Surrogate-model predictions

{"compound": "monoclinic HfO2", "system": "pair made of Mg incorporated on the Hf sublattice and Na incorporated on the Hf sublattice", "method": "ML-predicted HSE06", "remark": "shallow levels aren't counted", "transition level ε(0/-) measured from the VBM [eV]": 0.86}